{"formula": "a-Ge0.68Te0.24In0.08", "xc": "ML-r2SCAN with HSE06's shift", "remark": "a learned potential made the glass; this method failed a lab check", "estimated Tauc band gap [eV]": 0.30}
{"formula": "tetragonal Tl6Sc5(101) slab", "sg": "P4/mmm, No. 123", "xc": "ML-DFT-r2SCAN", "electron work function [eV]": 3.76}
{"formula": "monoclinic Cr2CsCl3F3", "sg": "P2, No. 3", "xc": "ML-r2SCAN+U and HSE06", "electronic dielectric constant": 2.78}
{"formula": "a-Hf0.43Ge0.35Zr0.22Ox", "xc": "ML-r2SCAN+rVV10", "remark": "a learned potential made the glass", "Young modulus [GPa]": 114}
{"formula": "tetragonal RhScLaSi2(112) slab", "sg": "I-4m2, No. 119", "xc": "ML-DFT-r2SCAN", "electron work function [eV]": 3.64}
{"formula": "P63mc MgTe(10-10) on P-3m1 CaCd2As2(10-11)", "xc": "ML-r2SCAN+rVV10 with HSE06 band edges", "band offset VBM(MgTe) − VBM(CaCd2As2) [eV]": -1.15}
{"formula": "orthorhombic Ta2AgLaO7", "sg": "Imma, No. 74", "case": "V_O center", "xc": "ML-r2SCAN with HSE06 band edges", "remark": "further charges may be stable", "ε(0/+) − E_v [eV]": 2.76}
{"formula": "tetragonal VPtKO4", "sg": "I-4, No. 82", "xc": "ML-DFT-HSE06", "estimated band gap E_g [eV]": 3.12}
{"formula": "La2O2Te", "sg": "P-3m1", "case": "Mg on La's site", "xc": "ML-r2SCAN with HSE06 band edges", "remark": "further charges may be stable", "ε(-/0) − E_v [eV]": 0.09}
{"formula": "rhombohedral BiAgSe2(10-14) slab", "sg": "R-3m, No. 166", "xc": "ML-RPBE", "DFT-RPBE adsorption energy E_ads of C [eV]": 4.65}
{"formula": "interface between a-Ca2Ta2O7 and GaN", "xc": "ML-r2SCAN with hybrid band edges", "remark": "a learned potential made the glass; this method failed a lab check", "band offset CBM(Ca2Ta2O7) − CBM(GaN) [eV]": 1.82}
{"formula": "Ti2Ga on Si(111)", "xc": "ML-r2SCAN with HSE06 band edges", "remark": "this method failed a lab check", "electron injection barrier [eV]": 0.32}
{"formula": "amorphous Y60Sb40 oxynitride with 17% N", "xc": "ML-DFT-HSE06", "remark": "a learned potential made the glass", "estimated band gap (tail states included) [eV]": 3.38}
{"formula": "hexagonal TiP", "sg": "P-6m2, No. 187", "xc": "ML-DFT-r2SCAN", "bulk modulus B_0 [GPa]": 146}
{"formula": "orthorhombic SbAlF7", "sg": "Imma, No. 74", "xc": "ML-r2SCAN+U", "hole effective mass [m0]": 7.9}
{"formula": "V3NiPt2Ga2Cu", "sg": "Amm2", "xc": "ML-DFT-r2SCAN", "G-modulus [GPa]": 76}
{"formula": "cubic PuRa6O8", "sg": "Fm-3m, No. 225", "xc": "ML-DFT-r2SCAN", "CBM effective mass [m0]": 4.0}
{"formula": "monoclinic InPtTe4(010) slab", "sg": "C2/m, No. 12", "xc": "ML-DFT-r2SCAN", "ΔE_H* (r2SCAN) [eV]": 0.17}
{"formula": "orthorhombic NiZr8Hf2Sb5", "sg": "Pnma, No. 62", "xc": "ML-DFT-r2SCAN", "bulk modulus B_0 [GPa]": 120}
{"formula": "amorphous silicon aluminum zirconium oxynitride (Si0.54Al0.41Zr0.05O1.24N0.37)", "xc": "ML-r2SCAN with HSE06's shift", "remark": "a learned potential made the glass; this method failed a lab check", "estimated Tauc band gap [eV]": 4.75}
{"formula": "GdFeO3-type VYO3(001) slab", "xc": "ML-DFT-r2SCAN", "surface energy σ [J/m²]": 1.61}
{"formula": "monoclinic In8K2Te13(20-1) slab", "sg": "C2/m, No. 12", "xc": "ML-DFT-r2SCAN", "valence band maximum below the vacuum level [eV]": 4.80}
{"formula": "CuBe3AlO5", "sg": "R3m", "xc": "ML-DFT-r2SCAN", "G-modulus [GPa]": 122}
{"formula": "FeGaCl5", "sg": "C2/c", "xc": "ML-r2SCAN+U+rVV10", "estimated band gap E_g [eV]": 3.22}